Properties predicted by machine learning for real and hypothetical materials

ML-r2SCAN predicts that NbIn₃Si₆Mo₁₀ [P4₂/mmc, #131] has an elastic shear modulus of 101 GPa.

ML-r2SCAN predicts that a (010) slab of RbSbS₃ [Pmmm, #47] has an ionization potential (IP) of 4.85 eV.

ML-r2SCAN+rVV10 gives single-layer bismuth oxychloride contacted by nickel ditelluride an unrelaxed W_sep of 0.23 J m⁻².

ML-r2SCAN predicts that AlZn₂Ag₂F₈ [I4/mmm, #139] has a bulk modulus B0 of 84 GPa.

ML-r2SCAN predicts that Sc₆P₅ [Immm, #71] has an unscreened plasma frequency of 2.83 eV.

ML-r2SCAN+rVV10 gives amorphous In56Se17Mg14Ge13 oxide (remark: a learned potential made the glass) a density of 5.76 g/cc.

ML-r2SCAN predicts that Fr2BRhC4F16 [Pnma] has an electron effective mass of 26.7 m0.

ML-r2SCAN predicts that Ca3Ag2AuIn3 [P-62m] has a predicted band gap of 0.00 eV.

ML-r2SCAN gives LiYO(SeO₄) [C2/c, #15] an elastic shear modulus of 32.7 GPa.

ML-r2SCAN with HSE06's shift gives amorphous Zn43Ta33Pb24 oxide (remark: a learned potential made the glass; this method failed a lab check) a predicted Eg (Tauc) of 3.93 eV.

ML-r2SCAN predicts that a (110) slab of Ba₂SnN₂ [Cmce, #64] has a work function of 2.35 eV.

ML-r2SCAN+rVV10 gives strontium orthotitanate (001) on top of barium zincate (10-10) (remark: this method failed a lab check) a work of interfacial separation of 1.37 J m⁻².

ML-r2SCAN gives Mn₃CrCu₁₅As₆Pd [C2/m, #12] an unscreened plasma frequency of 2.85 eV.

ML-r2SCAN with HSE06 band edges predicts that V2C on β-Ga2O3(100) (remark: this method failed a lab check) has a φBn of 0.21 eV.

an ML model of a dielectric-dependent hybrid with spin–orbit coupling predicts that a BaHf₀.₂₅Ti₀.₇₅O₃/potassium niobate heterostructure on Y₀.₅Bi₀.₅ScO₃(001) (remark: this method failed a lab check) has a VBO (BaHf₀.₂₅Ti₀.₇₅O₃ − KNbO₃) of -0.11 eV.

ML-r2SCAN predicts that HfZr2Ru5B2 [P4/mbm] has an unscreened plasma frequency of 3.41 eV.

ML-r2SCAN predicts that Re and N on each other's sites in WRe₂N₃ [P4/mmm, #123] (charge: 0) has a formation energy of a close antisite pair of 6.49 eV.

ML-r2SCAN gives Li₄GaO₂F₃ [R-3m, #166] a low-frequency dielectric constant of 9.9.

ML-r2SCAN gives Ba₂Sr₆In [P3, #143] an E_form of -0.13 eV/atom.

ML-r2SCAN with hybrid band edges predicts that amorphous Ti0.9La0.1O1.95 on 4H-SiC (remark: a learned potential made the glass; this method failed a lab check) has a CBO (Ti₀.₉La₀.₁O₁.₉₅ − 4H-SiC) of -0.40 eV.

ML-r2SCAN+rVV10 predicts that MgAl₂Se₄ (2L) (remark: this method failed a lab check) has an interlayer separation energy of 0.234 J m⁻².

ML-r2SCAN+rVV10 predicts that monolayer GaSe on As(01-12) has an unrelaxed W_sep of 0.30 J m⁻².

ML-r2SCAN+rVV10 gives a dilute Ag solute in Bi-II a heat of solution with respect to the pure elemental solute of 0.72 eV.

ML-r2SCAN+rVV10 with HSE06 band edges gives Te on Al's site in AgAlTe2 [Pmn21] (in the growth that favours it most) (remark: further charges may be stable) a formation energy ΔEf with the Fermi level at the center of the bandgap of 0.81 eV.

ML-HSE06 with spin–orbit coupling gives a magnesium selenide/In₀.₅Ga₀.₅As heterostructure on InP(001) (remark: this method failed a lab check) a VBO (MgSe − In₀.₅Ga₀.₅As) of -1.81 eV.

ML-r2SCAN predicts that RbBa₃NaLiI₅F₈ [Cmcm, #63] has an effective hole mass of 1.39 m0.

ML-r2SCAN+rVV10 gives Ba3AlO4Cl [I4/mcm] an E_form of -3.19 eV/atom.

ML-r2SCAN predicts that a (01-12) slab of Chevrel-phase LaMo₆S₈ has a work function of 5.02 eV.

ML-r2SCAN predicts that Sr₃Cu₄Ge₄ [C2/m, #12] has a predicted band gap of 0.00 eV.

ML-r2SCAN+rVV10 with HSE06 band edges gives Fm-3m HfN(100) on Pcca BiGaO3(010) (remark: this method failed a lab check) a φBn of 0.16 eV.

ML-r2SCAN and r2SCAN+rVV10 gives TeSe [P1, #1] a low-frequency dielectric constant of 25.0.

ML-r2SCAN+rVV10 with HSE06 band edges predicts that titanium(0001)/Ba₂ZnO₃(001) (remark: this method failed a lab check) has a φBn of 0.65 eV.